ML estimates for known or invented materials (not simulated directly).

Task: estimate the ML model of a dielectric-dependent hybrid+SOC result for the β-AlInₓGa₁₋ₓO₃ (x = 0.25)/β-Al₀.₅In₀.₂₅Ga₁.₂₅O₃ heterojunction on a (001) β-Al₀.₅Ga₁.₅O₃ substrate (remark: this method failed a lab check).
Answer: hole barrier from the first layer into the second -0.20 eV

Task: estimate the ML model of a dielectric-dependent hybrid+SOC result for the BiAlO₃/YₓBi₁₋ₓScO₃ (x = 0.5) heterojunction on a (001) Ba₀.₅Ca₀.₅Hf₀.₅Ti₀.₅O₃ substrate (remark: this method failed a lab check).
Answer: hole barrier from the first layer into the second -0.35 eV

Q: What does an ML model of a dielectric-dependent hybrid+SOC give for β-Al0.75In0.5Ga0.75O3/β-Al0.5Ga1.5O3 on β-Al1.25Ga0.75O3(001) (remark: this method failed a lab check)?
A: The hole barrier from the first layer into the second is 0.20 eV.

Q: What does an ML model of a dielectric-dependent hybrid+SOC give for the β-Al₀.₇₅In₀.₅Ga₀.₇₅O₃/β-AlₓIn₁₋ₓGaO₃ (x = 0.75) heterojunction on a (010) β-Al₀.₂₅In₀.₂₅Ga₁.₅O₃ substrate (remark: this method failed a lab check)?
A: The hole barrier from the first layer into the second is 0.01 eV.

Task: estimate the ML model of a dielectric-dependent hybrid+SOC result for the BiScO₃/PbZrₓTi₁₋ₓO₃ (x = 0.25) heterojunction on a (001) LaIn₀.₂₅Y₀.₇₅O₃ substrate (remark: this method failed a lab check).
Answer: hole barrier from the first layer into the second -0.20 eV

Task: estimate the ML model of a dielectric-dependent hybrid+SOC result for the β-(AlₓGa₁₋ₓ)₂O₃ (x = 0.375)/β-Al₁.₂₅In₀.₂₅Ga₀.₅O₃ heterojunction on a (010) β-Al₀.₂₅Ga₁.₇₅O₃ substrate (remark: this method failed a lab check).
Answer: hole barrier from the first layer into the second 0.16 eV

Task: estimate the ML model of a dielectric-dependent hybrid+SOC result for the PbHfₓGe₁₋ₓO₃ (x = 0.5)/BaTiO₃ heterojunction on a (001) LaScO₃ substrate (remark: this method failed a lab check).
Answer: hole barrier from the first layer into the second 0.46 eV

Q: What does an ML model of a dielectric-dependent hybrid+SOC give for LaAlO3/NaSbO3 on NdGaO3(001) (remark: this method failed a lab check)?
A: The hole barrier from the first layer into the second is 0.80 eV.

Q: What does an ML model of a dielectric-dependent hybrid+SOC give for the SrₓPb₁₋ₓSnO₃ (x = 0.5)/YAlₓSc₁₋ₓO₃ (x = 0.5) heterojunction on a (001) Ba₀.₅Pb₀.₅TiO₃ substrate (remark: this method failed a lab check)?
A: The hole barrier from the first layer into the second is 0.51 eV.

Q: What does an ML model of a dielectric-dependent hybrid+SOC give for the BaₓCa₁₋ₓGeO₃ (x = 0.5)/SrTiO₃ heterojunction on a (001) Ba₀.₅Pb₀.₅TiO₃ substrate (remark: this method failed a lab check)?
A: The hole barrier from the first layer into the second is -0.22 eV.

Task: estimate the ML model of a dielectric-dependent hybrid+SOC result for the NaNbₓSb₁₋ₓO₃ (x = 0.25)/LaAlO₃ heterojunction on a (001) NaSbO₃ substrate (remark: this method failed a lab check).
Answer: hole barrier from the first layer into the second -0.67 eV

Q: What does an ML model of a dielectric-dependent hybrid+SOC give for the SrₓCa₁₋ₓTiO₃ (x = 0.5)/NaTaₓNb₁₋ₓO₃ (x = 0.5) heterojunction on a (001) AgTa₀.₂₅Nb₀.₇₅O₃ substrate (remark: this method failed a lab check)?
A: The hole barrier from the first layer into the second is 0.33 eV.

Q: What does an ML model of a dielectric-dependent hybrid+SOC give for the LaₓY₁₋ₓScO₃ (x = 0.5)/SrSnO₃ heterojunction on a (001) GdScO₃ substrate (remark: this method failed a lab check)?
A: The hole barrier from the first layer into the second is 0.79 eV.

Task: estimate the ML model of a dielectric-dependent hybrid+SOC result for the BaₓCa₁₋ₓSnO₃ (x = 0.5)/LaScO₃ heterojunction on a (001) SrTiO₃ substrate (remark: this method failed a lab check).
Answer: hole barrier from the first layer into the second -0.90 eV

Task: estimate the ML model of a dielectric-dependent hybrid+SOC result for the SrGeO₃/LaₓY₁₋ₓAlO₃ (x = 0.5) heterojunction on a (001) SrTiO₃ substrate (remark: this method failed a lab check).
Answer: hole barrier from the first layer into the second 0.14 eV

Task: estimate the ML model of a dielectric-dependent hybrid+SOC result for the SrZrO₃/Ba₀.₅Sr₀.₅Zr₀.₂₅Ti₀.₇₅O₃ heterojunction on a (001) LaScO₃ substrate (remark: this method failed a lab check).
Answer: hole barrier from the first layer into the second -0.72 eV